* Ni3P2O8 (space group P-1): ML-r2SCAN+U+rVV10 and HSE06 εs 7.0
* PtGeO3 (space group R-3): ML-PBEsol+U εs 11.0
* W2BiRbO8 (space group R3): ML-r2SCAN εs 22.9
* In2ZnP2Te (space group Pmn2_1): ML-r2SCAN εs 12.4
* Mn9Mg4O13 (space group R3m): ML-r2SCAN+U, with PBEsol+U's ε∞ εs 14.3
* Pb3S2F2 (space group I2_13): ML-r2SCAN εs 48.3
* Al2Ba3Sb4 (space group Pnma): ML-HSEsol εs 17.5
* Al2ZnO4 (space group Fd-3m): ML-r2SCAN εs 8.7
* NH4V3Se7 (space group P-1): ML-r2SCAN+U+rVV10 and HSE06 εs 11.0
* AgLaBaTeSe2 (space group Cmcm): ML-r2SCAN and r2SCAN+rVV10 εs 14.0
* NiB2F8 (space group C2/c): ML-r2SCAN+U+rVV10 and HSE06 εs 3.62
* LaZn3N3 (space group P63/mmc): ML-HSE06 εs 27.5
* Mg2AsCl (space group I41/amd): ML-HSEsol εs 12.9
* Mg2Si5O12 (space group Ima2): ML-r2SCAN εs 4.28
* AlAcO3 (space group R-3c): ML-r2SCANh εs 23.1
* (BF3)(PF3) (space group P212121): ML-HSE06 εs 4.07
* DyLiSiO4 (space group P2_1/c): ML-r2SCAN εs 9.1
* BaSrBeAs2 (space group Cmc21): ML-r2SCAN and r2SCAN+rVV10 εs 16.2
* TaRbFr2Te4 (space group I-42m): ML-r2SCAN and r2SCAN+rVV10 εs 7.1
* La2ZnO4 (space group P-3m1): ML-r2SCAN+U, with PBEsol's ε∞ εs 14.9
* KYHf3CN4 (space group P63mc): ML-r2SCAN and HSE06 εs 28.0
* Ca6MgZnO8 (space group C2): ML-r2SCANh εs 21.3
* ZrRb2O3 (space group Pna2_1): ML-r2SCAN εs 9.7
* In3NiO6 (space group Pa-3): ML-r2SCAN+U and HSE06 εs 12.8